Estimates, from a fitted model

Columns: ML-estimated volume per atom [Å³]; ML-estimated room-temperature thermal conductivity [W/(cm K)]
YCu$_4$In$_{0.4}$La$_{0.6}$ | 17.42 0.159
GeO$_5$Se$_{12}$ | 23.6 0.0138
Sr8Ge4Pb3N5 | 24.2 0.053
Ca$_2$Ge$_2$Zr | 23.9 0.063
Ni$_3$Sc | 12.80 0.269
Cl$_3$GdH$_3$N | 16.16 0.0156
GeFeAg2S4 | 21.2 0.0078
cubic ordered CsRb$_{0.5}$Na$_{0.5}$F$_3$ (Fm$\bar{3}$m) | 20.2 0.0083
Te$_{1.96}$V$_{0.04}$MoO$_7$ | 14.51 0.0177
CrHInO$_8$Tb$_2$ | 12.68 0.0198
Y$_{0.6906}$Ga$_{0.296}$Ta$_{0.4934}$Nb$_{0.5}$Cr$_{0.02}$O$_4$ | 11.84 0.0214
LaTe$_4$V | 29.6 0.0207
SbW$_3$ | 16.63 0.160
MgPb$_6$Si$_4$Tb$_2$ | 24.3 0.127
H$_6$N$_3$O$_4$PSTi$_2$ | 10.58 0.0213
Ba$_2$GaNbO$_6$ | 13.11 0.0363
CoHNaO$_5$S | 10.72 0.0235
O$_8$P$_3$ | 12.45 0.051
NaLaO$_2$ (sodium lanthanum oxide) | 15.98 0.0330
SrMg3 | 29.4 0.257
Al$_2$Tl | 21.2 0.60
BrGdSe | 30.1 0.0144
MgNiSn | 18.30 0.53
hexagonal B$_3$BrPr$_2$ (P6$_3$/mmc) | 17.55 0.136